Surrogate-model predictions

Task: estimate the estimated DFT-HSE06 result for Ta on Al's site next to interstitial Be in wurtzite AlN (space group P63mc).
Answer: binding energy (positive if they attract) (Ta_Al(-2) + Be_i(0) → Ta_Al–Be_i(-2)) 1.49 eV

Task: estimate the estimated DFT-HSE06 result for a P_Si-Re_Si pair in Si.
Answer: binding energy (positive if they attract) (Fermi level at the valence band's top) -0.86 eV

Q: What does ML-estimated DFT-r2SCAN give for V_O-mediated Cl_O diffusion in MgO (charge state -1)?
A: The migration barrier is 5.11 eV.

Q: What does ML-estimated DFT-HSE06 give for a W_Hf-Cr_i pair in ferroelectric orthorhombic HfO2?
A: The binding energy (positive if they attract) (W_Hf(+1) + Cr_i(+2) → W_Hf–Cr_i(+3)) is 0.25 eV.